Estimated by a model fitted to DFT

Task: estimate the ML-HSE result for the Ag-Se pair ($\mathrm{Ag_{Si}}$–$\mathrm{Se_{Ge}}$) in zinc blende SiGe (ordered alloy) (remark: shallow levels aren't counted).
Answer: transition level above valence band (0/-1) 0.81 eV

Q: What does surrogate HSE give for O on Si's site next to interstitial Cu in alpha-quartz SiO2 in P3221 (remark: shallow levels aren't counted)?
A: The transition level above valence band (+1/0) is 2.94 eV.

Task: estimate the ML-predicted HSE result for the Co-Fe pair ($\mathrm{Co_{i}}$–$\mathrm{Fe_{i}}$) in C-type yttria (remark: shallow levels aren't counted).
Answer: transition level above valence band (+5/+4) 0.86 eV

Task: estimate the ML-HSE result for the As-Cd pair ($\mathrm{As_{O}}$–$\mathrm{Cd_{Mg}}$) in magnesia (remark: shallow levels aren't counted).
Answer: transition level above valence band (+2/+1) 1.3 eV